ML estimates for materials that may not exist (not first-principles results)

At the ML-r2SCAN+U level, MnMgGeO<sub>4</sub> [I-42d] shows a conduction-band effective mass of 0.39 m_0.